Surrogate-model predictions

With estimated HSE06, we obtain for the nearest-neighbour pair of N at an interstitial site and Mo substituting for Ga in monoclinic Ga2O3 a binding energy for Mo_Ga(+2) + N_i(+2) → Mo_Ga–N_i(+4) of -1.24 eV.